Machine-learning estimates, not calculations

At the surrogate HSE06 level, Se at a site normally held by As paired with I on the As sublattice at nearest-neighbour distance in zinc-blende GaAs (F-43m) shows a binding energy for E_F pinned at mid-gap of -0.54 eV.
At the estimated HSE06 level, a complex of hafnium in place of one zinc atom and a nickel interstitial in zinc-blende ZnSe (F-43m) shows an energy lowering upon pairing, Hf_Zn(+1) + Ni_i(0) → Hf_Zn–Ni_i(+1) of 0.25 eV.
According to ML-estimated HSE06, Be substituting for Zn and a single Ti atom replacing Zn side by side in wurtzite ZnO has a binding energy in the neutral charge state of 0.08 eV.
According to ML-HSE06, Sb on Al's site next to interstitial N in wurtzite AlN (P63mc) has an equilibrium binding energy at the valence band's top of -2.29 eV.